# Learned estimates of DFT results for real and hypothetical materials (not calculations)

an ML model of the study of a defect (r2SCAN+rVV10, against HSE06's band edges) predicts that Li on Cd's site in Cd2SnSiAs4 [I-4] (remark: further charges may be stable) has a defect's formation energy in mid-gap, under the growth that favours it of 0.4 eV.